Machine-learning estimates.

Task: estimate the ML-r2SCAN meta-GGA result for a (110)-oriented surface of Cr₃C₂ in Immm.
Answer: WF 4.3 eV

Q: What does ML-r2SCAN meta-GGA give for IrCo₆Al in P-6m2?
A: The Drude plasma frequency is 4.1 eV.